Rough figures, taken from calculations and perturbed at random

Compound; Symmetry; System; Method; Remark; Result
bixbyite In2O3; -; Ga–O defect pair (Ga_In–O_i); approximate HSE; "Ga_In–O_i(-2) is lower with its parts further apart; at or just beyond a band edge in HSE06"; charge-state transition level (0/2-) referenced to the VBM 2.84 eV
cubic BN; -; C–C defect pair (C_B–C_B); approximate HSE; -; binding energy of the complex (> 0 is attractive) for neutral defects 2 eV
α-quartz SiO2; -; H hopping between interstitial positions, -1 charge state; approximate r²SCAN; -; energy barrier for migration along [0 0 1] 0.34 eV
beta-Ga2O3; -; In–Li defect pair (In_Ga–Li_Ga); approximate HSE; -; binding energy of the complex (> 0 is attractive) for In_Ga⁰ + Li_Ga²⁻ -> (In_Ga–Li_Ga)²⁻ 0.17 eV
MgO; Fm-3m; Na on Mg's site next to Na on Mg's site; approximate HSE; -; binding energy of the complex (> 0 is attractive) for Na_Mg⁰ + Na_Mg⁰ -> (Na_Mg–Na_Mg)⁰ 0.73 eV
GaN; -; F–vacancy defect pair (F_N–Vac_Ga); approximate HSE; -; charge-state transition level (2+/+) referenced to the VBM 0.28 eV
4H-SiC; P63mc; As on Si's site next to interstitial H; approximate HSE; -; binding energy of the complex (> 0 is attractive) for As_Si⁺ + H_i⁺ -> (As_Si–H_i)²⁺ -0.57 eV
monoclinic ZrO2; -; Al–H defect pair (Al_Zr–H_i); approximate HSE; -; charge-state transition level (+/0) referenced to the VBM 0.29 eV